crystal & symmetry & system & method & remark & result \\
\hline
amorphous Fe₀.₇₁Mo₀.₀₅B₀.₂₄ & - & - & ML-DFT (r2SCAN) & a learned potential made the glass; the modulus is about 15% above a fully relaxed glass's & Young modulus 186 GPa \\
HgTeSe₂ & P2₁/c, No. 14 & - & ML-r2SCAN+rVV10 & - & average electron effective mass 0.36 m₀ \\
Gd₃RuO₇ & Cmc2₁, No. 36 & - & ML-DFT (r2SCAN) & - & average linear thermal expansivity at room temperature 6.1 ×10⁻⁶ K⁻¹ \\
tetragonal germanium dioxide (100) contacted by fcc aluminum (111) & - & - & ML-r2SCAN+rVV10 with HSE06 band edges & this method failed a lab check & n-type Schottky barrier -0.14 eV \\
Y₂Pt₃Al & P6₃/mmc, No. 194 & - & ML-DFT (r2SCAN) & - & plasma frequency ω_p 3.56 eV \\
Cs₂Bi₂(TeO₃)₃F₂ & Cm, No. 8 & antisite F on the O sublattice & ML-r2SCAN with HSE06 band edges & further charges may be stable & (+1/0) donor level above the valence band 2.50 eV \\
TlCuTc2O8 & C2/m & (100) surface & ML-DFT (r2SCAN) & - & ΔE_O* (r2SCAN) 3.02 eV \\
Ca₁₆CuTi₁₅O₄₈ & P1̄, No. 2 & - & ML-DFT (r2SCAN) & - & shear modulus G 100 GPa \\
Cs₂CaPuO₆ & Fm3̄m, No. 225 & - & ML-hybrid DFT (HSE06) & - & electronic part of the relative permittivity (ε_el) 4.08 \\
Ti5Sn3 on SiGe(110) & - & - & ML-r2SCAN with HSE06 band edges & this method failed a lab check & n-type Schottky barrier 0.58 eV \\
platinum digermanide deposited on silicon (001) & - & - & ML-r2SCAN with HSE06 band edges & this method failed a lab check & n-type Schottky barrier 0.72 eV \\
Hf & P6₃/mmc, No. 194 & dilute Au impurity & ML-DFT (r2SCAN) & - & enthalpy of dissolution of the solute from its elemental form -0.46 eV \\
amorphous Zr61Y21Hf9Ni9 oxide & - & - & ML-r2SCAN+rVV10 & a learned potential made the glass & ΔE_form -3.63 eV atom⁻¹ \\
amorphous In₀.₄Sn₀.₃₃Zn₀.₂₇O₁.₅₃ & - & - & ML-DFT (r2SCAN) & a learned potential made the glass & static dielectric constant 15.4 \\
ScTaNbO₂N₃ & Cmc2₁, No. 36 & Nb self-interstitial & ML-r2SCAN with HSE06 band edges & further charges may be stable & (+1/0) donor level above the valence band 2.63 eV \\
Cs2ZrW3O12 & R-3m & - & ML-r2SCAN+rVV10 & - & predicted VBM–CBM gap 2.94 eV \\